Task: estimate the ML-r2SCAN with HSE06's shift result for amorphous Al58Zr35Si7 oxide (remark: a learned potential made the glass; this method failed a lab check).
Answer: estimated Tauc gap 5.5 eV